Estimates, from a fitted model

# ML-estimated elastic constant C44 [GPa]; ML-estimated shear modulus [GPa]; ML-estimated melting temperature T_m [K]; ML-estimated volume per atom [Å³/atom]
Eu$_3$SnPt$_7$, 51 51 1866 19.16
RuSO, 110 131 1713 12.35
P63/mmc Hf0.15Zr0.85, 35 38.7 1923 23.1
CeTi6, 40 36.9 1532 19.54
Tb4Tl9, 29 22.1 1252 26.0
BRh$_2$, 100 73 1614 11.39
KCaF3, 21 28.1 1409 16.75
ScRu$_2$Ge$_2$Nb, 90 89 1903 15.80
YCo$_2$O$_2$C, 61 72 1627 11.39
Tb$_{0.7}$Nb$_{0.3}$, 23 23.6 1432 27.2
Cs$_2$NaGaBr$_6$, 7.6 7.9 768 33.8